Crystal & Theory & ΦBn [eV] \\
\hline
CuZn(110)–PbWO4(101) (scheelite structure) interface & ML-r²SCAN+rVV10 with HSE06 band edges & 2.0 \\
Sn(100) on Ta2O5(100) (B-type pentoxide structure) & ML-r²SCAN+rVV10 with HSE06 band edges & 0.5 \\